# Properties predicted by machine learning for real and hypothetical materials (not simulated directly)

Formula, Symmetry, Case, Functional, Remark, Result
"R-3m CuCrO2(1-102) on C2/c Ta2O5(110), fit 2", -, -, ML-r2SCAN+rVV10 with HSE06 band edges, -, barrier height for holes going from CuCrO2 to Ta2O5 1.8 eV
cubic mercury selenide, F-43m, "Hg vacancy migration, ion charge: 2, path: the easiest", ML-HSE06 on a learned potential's paths, -, migration barrier 0.7 eV
tetragonal LiCd2AlS4, I-42m, antisite Li on the Cd sublattice (LiCd), "an ML model of the study of a defect (r2SCAN, against HSE06's band edges, with one trapped carrier's self-interaction removed)", further charges may be stable, "defect formation energy E_f (EF at midgap, most favorable chemical potentials) 0.2 eV"
monoclinic CuPtSO6, Pc, -, ML-DFT (r2SCAN), without LO-TO splitting, highest Γ-point phonon frequency 959 cm-1
trigonal Na2IrBr6, P-31m, -, ML-r2SCAN+rVV10, -, predicted E_gap 0.0 eV
tetragonal Mg2NbCu3As4, P-42m, -, ML-HSEsol, -, predicted E_gap 0.9 eV
Nb0.68Zr0.22Co0.1 amorphous alloy, -, -, ML-DFT (r2SCAN), a learned potential made the glass, E_form 0.1 eV/atom
Cr3Ga/GaAs(100) interface, -, -, ML-r2SCAN with HSE06 band edges, this method failed a lab check, n-type Schottky barrier height 0.7 eV
tetragonal DyYInS, P4/nmm, -, ML-r2SCAN+rVV10, -, shear elastic modulus 39 GPa
orthorhombic HfRu4Fe (111) surface, Cmmm, -, ML-DFT (r2SCAN), -, workfunction 4.3 eV
amorphous Ta47Hf47Sc6 oxide, -, -, ML-r2SCAN+rVV10, a learned potential made the glass, E-modulus 118 GPa
Al(100)–monolayer HfS2 interface, -, -, ML-r2SCAN+rVV10 with HSE06 band edges, this method failed a lab check, n-type Schottky barrier height 0.3 eV